Machine-learning estimates, not calculations

IGZO (InGaZnO4) (No. 10), Na–W complex (Na_Zn–W_In), modeled as an ordered alloy by surrogate HSE06 hybrid DFT (remark: shallow levels aren't counted) => ε(+/0) − Ev 2.94 eV
alpha-gallium nitride, Ga–O complex (Ga_i–O_i) by ML-predicted HSE06 hybrid DFT (remark: shallow levels aren't counted) => ε(+/-) − Ev 2.99 eV
ordered Hf0.5Zr0.5O2 (No. 7), Ag–F complex (Ag_Zr–F_i), modeled as an ordered alloy by ML-estimated HSE06 hybrid DFT (remark: shallow levels aren't counted) => ε(-/2-) − Ev 1.38 eV
zinc-blende gallium arsenide, Hf–Se complex (Hf_Ga–Se_As) by estimated HSE06 hybrid DFT (remark: shallow levels aren't counted) => ε(2+/0) − Ev 1.11 eV
4H-silicon carbide, Pt–Zn complex (Pt_C–Zn_Si) by ML-predicted HSE06 hybrid DFT (remark: shallow levels aren't counted) => ε(+/0) − Ev 0.91 eV
alpha-quartz silica (No. 154), Sc–F complex (Sc_Si–F_i) by ML-HSE06 hybrid DFT (remark: shallow levels aren't counted) => ε(+/0) − Ev 0.38 eV
α-Al2O3 (R-3c), Mg on Al's site next to interstitial F by ML-predicted HSE06 hybrid DFT (remark: shallow levels aren't counted) => ε(2+/+) − Ev 0.11 eV
monoclinic zirconia (No. 14), C–Mn complex (C_O–Mn_Zr) by estimated HSE06 hybrid DFT (remark: shallow levels aren't counted) => ε(7+/6+) − Ev 0.06 eV
rhombohedral lanthanum aluminate, Be–Zn complex (Be_La–Zn_Al) by estimated HSE06 hybrid DFT (remark: shallow levels aren't counted) => ε(+/0) − Ev 0.53 eV
monoclinic hafnium oxide (No. 14), Na–vacancy complex (Na_Hf–Vac_Hf) by estimated HSE06 hybrid DFT (remark: shallow levels aren't counted) => ε(-/3-) − Ev 1.88 eV
rutile germanium dioxide, Cu–Ti complex (Cu_Ge–Ti_Ge) by surrogate HSE06 hybrid DFT (remark: shallow levels aren't counted) => ε(0/-) − Ev 0.81 eV
cubic Y2O3 (Ia-3), Se on O's site next to Ta on Y's site by ML-HSE06 hybrid DFT (remark: shallow levels aren't counted) => ε(2+/+) − Ev 4.26 eV
cubic diamond (carbon), W–O complex (W_C–O_i) by ML-predicted HSE06 hybrid DFT (remark: shallow levels aren't counted) => ε(0/-) − Ev 3.93 eV
tetragonal SrTiO3 (I4/mcm), N on O's site next to Sc on Ti's site by surrogate HSE06 hybrid DFT (remark: shallow levels aren't counted) => ε(4+/3+) − Ev 1.13 eV
β-gallium oxide (No. 12), F–Ga complex (F_O–Ga_i) by ML-HSE06 hybrid DFT (remark: shallow levels aren't counted) => ε(2+/0) − Ev 3.97 eV
disilicon dinitride oxide (Si2N2O) (No. 36), F–Zr complex (F_O–Zr_Si) by estimated HSE06 hybrid DFT (remark: shallow levels aren't counted) => ε(+/-) − Ev 3.76 eV
β-silicon nitride (No. 176), In–Si complex (In_Si–Si_N) by ML-HSE06 hybrid DFT (remark: shallow levels aren't counted) => ε(3+/2+) − Ev 1.04 eV
zircon-type hafnium silicate, Cd–Sc complex (Cd_Hf–Sc_Si) by estimated HSE06 hybrid DFT (remark: shallow levels aren't counted) => ε(+/0) − Ev 0.43 eV
c-indium oxide, Ag–Al complex (Ag_In–Al_In) by ML-HSE06 hybrid DFT (remark: shallow levels aren't counted) => ε(-/2-) − Ev 1.6 eV
zinc-blende indium phosphide, Li–P complex (Li_In–P_i) by ML-estimated HSE06 hybrid DFT (remark: shallow levels aren't counted) => ε(+/-) − Ev 0.96 eV
rutile TiO2 (P42/mnm), B on Ti's site next to Na on Ti's site by ML-HSE06 hybrid DFT (remark: shallow levels aren't counted) => ε(0/-) − Ev 0.57 eV
wurtzite AlN (P63mc), Be on Al's site next to interstitial N by estimated HSE06 hybrid DFT (remark: shallow levels aren't counted) => ε(-/2-) − Ev 3.61 eV
cubic boron arsenide, Li–Se complex (Li_B–Se_As) by ML-HSE06 hybrid DFT (remark: shallow levels aren't counted) => ε(0/-) − Ev 0.45 eV
2H-MoS2 (P63/mmc), Mo on S's site next to interstitial H by ML-predicted HSE06 hybrid DFT (remark: shallow levels aren't counted) => ε(+/0) − Ev 0.73 eV
diamond cubic silicon (No. 227), N–Si complex (N_i–Si_i) by estimated HSE06 hybrid DFT (remark: shallow levels aren't counted) => ε(+/-) − Ev 1.09 eV
CaF2 (Fm-3m), La on Ca's site next to interstitial Cl by ML-HSE06 hybrid DFT (remark: shallow levels aren't counted) => ε(0/-) − Ev 9.29 eV
zinc-blende SiGe (F-43m), F on Ge's site next to Sn on Ge's site, an ordered alloy by ML-HSE06 hybrid DFT (remark: shallow levels aren't counted) => ε(3+/+) − Ev 0.12 eV
rutile SnO2 (P42/mnm), B on Sn's site next to Sc on Sn's site by surrogate HSE06 hybrid DFT (remark: shallow levels aren't counted) => ε(2+/+) − Ev 0.14 eV
germanium-I, F–P complex (F_Ge–P_Ge) by surrogate HSE06 hybrid DFT (remark: shallow levels aren't counted) => ε(2+/+) − Ev 0.19 eV
zircon-type ZrSiO4, Sb–Be complex (Sb_Si–Be_i) by ML-predicted HSE06 hybrid DFT (remark: shallow levels aren't counted) => ε(3+/+) − Ev 3.5 eV
hexagonal boron nitride, F–Sb complex (F_N–Sb_B) by ML-predicted HSE06 hybrid DFT (remark: shallow levels aren't counted) => ε(0/-) − Ev 4.53 eV